Machine-learning estimates, not calculations

formula, space group, case, method, remark, result
o-HfO2, Pca21, nearest-neighbour configuration of the K interstitial and substitutional Ni on the Hf site, ML-HSE06, shallow levels aren't counted, transition level above valence band (+1/0) 1.4 eV
wurtzite GaN, P63mc, extra Ga atom between lattice sites in the first coordination shell of W at a site normally held by Ga, estimated HSE06, -, stabilization energy of the pair in W_Ga(0) + Ga_i(+1) + e⁻ → W_Ga–Ga_i(0) 2.19 eV
ZrO2, -, "interstitial Al in the +1 charge state, tetragonal", ML-HSE06, -, kinetic barrier to long-range diffusion 1.75 eV
SiC, P63mc, "Y hopping via vacancies, 4H, on C's site, paired with a vacancy of C, charge +3", estimated r2SCAN, -, energy barrier for diffusion (excluding formation) 5.09 eV
corundum (Al2O3), -, Be occupying one Al site with substitutional Sc on the Al site as its nearest neighbour, ML-predicted HSE06, -, pair binding energy at total charge 0 0.32 eV